Estimated by a model fitted to DFT

{"compound": "P4/mmm TiAl(110) on P-6m2 WC(10-10)", "method": "surrogate r2SCAN+rVV10", "work of separation [J/m²]": 5.1}
{"compound": "trigonal MgI₂ (0001)/cubic CaSe (100) stack", "method": "surrogate r2SCAN+rVV10", "work of separation [J/m²]": 0.2}
{"compound": "tetragonal NbPd₃ (001)/tetragonal SrGa₄ (103) stack", "method": "surrogate r2SCAN+rVV10", "work of separation [J/m²]": 2.8}
{"compound": "hexagonal Mo₂GaC (101̄0)/cubic Li₂Te (110) stack", "method": "surrogate r2SCAN+rVV10", "remark": "this method failed a lab check: work of separation", "work of separation [J/m²]": 0.8}
{"compound": "Fd-3m Ti2C(100) on P21/c Co2Al9(001)", "method": "surrogate r2SCAN+rVV10", "work of separation [J/m²]": 3.7}
{"compound": "orthorhombic PtGe (001)/cubic YMg (110) stack", "method": "surrogate r2SCAN+rVV10", "work of separation [J/m²]": 2.8}
{"compound": "orthorhombic RuB₂ (001)/tetragonal Mn₂Au (001) stack", "method": "surrogate r2SCAN+rVV10", "work of separation [J/m²]": 3.9}
{"compound": "interface between Pd (001) and AlN (112̄0)", "method": "surrogate r2SCAN+rVV10", "remark": "this method failed its lab check", "work of separation [J/m²]": 2.5}
{"compound": "fcc Cu (100)/trigonal Ni₂In₃ (011̄1) stack", "method": "surrogate r2SCAN+rVV10", "work of separation [J/m²]": 2.3}
{"compound": "Pnma CaTiO3(001) on Pbcn Rh2O3(001)", "method": "surrogate r2SCAN+rVV10", "work of separation [J/m²]": 2.7}
{"compound": "D0a Cu₃Al (001)/rhombohedral Ti₅Al₂C₃ (0001) stack", "method": "surrogate r2SCAN+rVV10", "work of separation [J/m²]": 4}
{"compound": "Fm-3m Ag(110) on P6/mmm HfB2(11-20)", "method": "surrogate r2SCAN+rVV10", "work of separation [J/m²]": 2.4}